Machine-learning estimates, not calculations

At the estimated HSE level, interstitial C next to interstitial Mn in monoclinic ZrO2 (space group P21/c) shows a binding energy (positive if they attract) (Fermi level at mid-gap) of 0.3 eV.

According to ML-predicted HSE, a complex of a Ti substitutional on B and a Be interstitial defect in boron nitride (BN) (space group #216) has a binding energy (positive if they attract) (Fermi level at mid-gap) of 0.27 eV.